Machine-learning estimates, not calculations

| Crystal | Symmetry | System | Method | Result |
|---|---|---|---|---|
| wurtzite gallium(III) nitride | No. 186 | substitutional chlorine on the nitrogen site complexed with the gallium self-interstitial | ML-estimated HSE06 hybrid DFT | Eb (energy released on pairing) for Cl_N⁰ + Gaᵢ⁺ + e⁻ -> (Cl_N-Gaᵢ)⁰ 0.68 eV |
| diamond cubic Si | Fd-3m | interstitial Co next to interstitial Ni | ML-HSE06 hybrid DFT | Eb (energy released on pairing) for Coᵢ⁰ + Niᵢ⁰ -> (Coᵢ-Niᵢ)⁰ 0.18 eV |
| HfO2 | Pca21 | Mg on Hf's site next to interstitial Mn | surrogate HSE06 hybrid DFT | Eb (energy released on pairing) for Mg_Hf²⁻ + Mnᵢ³⁻ -> (Mg_Hf-Mnᵢ)⁵⁻ -0.54 eV |
| monoclinic gallium(III) oxide | - | substitutional tin on the gallium site complexed with the gallium self-interstitial | ML-estimated HSE06 hybrid DFT | Eb (energy released on pairing) for EF = Ev + Eg/2 -1.18 eV |
| C | Fd-3m | Al on C's site next to Sc on C's site | surrogate HSE06 hybrid DFT | Eb (energy released on pairing) for Al_C⁺ + Sc_C⁺ -> (Al_C-Sc_C)²⁺ 4.27 eV |
| 4H-silicon carbide | - | substitutional lanthanum on the carbon site complexed with a nitrogen interstitial defect | estimated HSE06 hybrid DFT | Eb (energy released on pairing) for neutral pair from neutral constituents 1.5 eV |
| antiferrodistortive STO | - | substitutional barium on the strontium site complexed with substitutional zinc on the strontium site | ML-HSE06 hybrid DFT | Eb (energy released on pairing) for Ba_Sr⁰ + Zn_Sr⁺ -> (Ba_Sr-Zn_Sr)⁺ 0.01 eV |
| alpha-quartz silicon dioxide | - | substitutional iron on the silicon site complexed with a fluorine interstitial defect | ML-estimated HSE06 hybrid DFT | Eb (energy released on pairing) for neutral pair from neutral constituents 1.49 eV |
| germanium-I | - | sodium interstitial defect complexed with a vanadium interstitial defect | ML-HSE06 hybrid DFT | Eb (energy released on pairing) for Naᵢ⁺ + vanadiumᵢ⁰ + e⁻ -> (Naᵢ-vanadiumᵢ)⁰ 0.47 eV |
| monoclinic ZrO2 | P21/c | Fe on Zr's site next to In on Zr's site | surrogate HSE06 hybrid DFT | Eb (energy released on pairing) for Fe_Zr⁰ + In_Zr⁻ -> (Fe_Zr-In_Zr)⁻ 0.16 eV |
| α-aluminum oxide | - | substitutional gallium on the aluminum site complexed with substitutional rhenium on the aluminum site | ML-HSE06 hybrid DFT | Eb (energy released on pairing) for Ga_Al²⁻ + Re_Al⁻ -> (Ga_Al-Re_Al)³⁻ 0.14 eV |